This document contains no calculations or measurements, only machine-learned estimates of what each named method would give. Some random noise has been added.

The value we adopt for the ML-estimated r2SCAN best-site segregation energy (interface minus semiconductor interior) of Zn on the Si sublattice at the interface that Si(110) forms with Lu (remark: an idealized interface) is -1.7 eV.
Within the ML-estimated r2SCAN approximation, the separation energy per unit area (after relaxation, impurity kept on the side that minimizes the energy) for tetragonal zirconia-type HfO2(001) covered first with C at a dose of 6.5e14 cm^-2 and then with Ru(0001) (remark: not checked against measurements) takes the value about 0.9 J/m².
In the ML-estimated r2SCAN description of one Co atom in an interstitial position located at the Si(001)/amorphous Hf0.5Zr0.5O1.45N0.36 boundary (remark: an idealized interface; a learned potential made the glass), the segregation energy per atom (most stable interface position minus a position inside the semiconductor) is -0.75 eV.
Note on a film of Sn(100) on ruthenium diboride-type RuB2(210) with H at a dose of 2.6e14 cm^-2 at the interface (remark: not checked against measurements): relaxed separation energy per unit area with ML-estimated r2SCAN is 1.1 J/m2.
Using ML-estimated HSE06, we find that the binding energy for the first-neighbour pair formed by the Sc-on-Al substitution and Au on the Al sublattice in wurtzite AlN (remark: all defects neutral) is 0.7 eV.
The work of adhesion (energy per area to part the interface into relaxed surfaces, leaving the impurity where the energy is lower) for In(101) on YAlO3(100) (orthorhombic perovskite structure) with S at a coverage of 0.55 ML where the two meet (remark: not checked against measurements), according to ML-estimated r2SCAN, is 0.7 J/m2.
In the case of the W(110)/Fe2P-type Pd2Si(0001) boundary decorated with S at 11.1 atoms per nm² (remark: not checked against measurements), the relaxed film-substrate work of separation from ML-estimated r2SCAN is 0.5 J/m².
